CsMn$_{4}$O$_{8}$ (C2/m, no. 12); ML-r2SCAN+U; gap slope with pressure -14 meV/GPa
rhombohedral AgNbN2 (R-3m); ML-r2SCAN; gap slope with pressure -13 meV/GPa
Ba8CaMgSe10 (P21/c); ML-r2SCAN+rVV10; gap slope with pressure -47 meV/GPa
P$_{2}$Sc (Cc, no. 9); ML-r2SCAN; gap slope with pressure -13 meV/GPa
wurtzite ILi; ML-r2SCAN+rVV10; gap slope with pressure 132 meV/GPa
Gd$_{2}$K$_{2}$O$_{16}$Te$_{6}$ (P-1, no. 2); ML-r2SCAN; gap slope with pressure -45 meV/GPa
Er$_{2}$MoO$_{13}$Ti$_{2}$Zr$_{2}$ (Cmc2$_{1}$, no. 36); ML-r2SCAN+U (remark: 4f levels left out); gap slope with pressure -7 meV/GPa
Ba$_{2}$O$_{6}$VY (C2/m, no. 12); ML-r2SCAN; gap slope with pressure 12 meV/GPa
CKO (I4/mmm, no. 139); ML-r2SCAN; gap slope with pressure 137 meV/GPa
Cl4H5BrN4S2 (P-1); ML-r2SCAN+rVV10; gap slope with pressure -59 meV/GPa
As$_{4}$SY$_{4}$Zn (R3m, no. 160); ML-r2SCAN; gap slope with pressure -35 meV/GPa
C$_{5}$H$_{7}$BrO$_{2}$Pt (P-1, no. 2); ML-r2SCAN+rVV10; gap slope with pressure -112 meV/GPa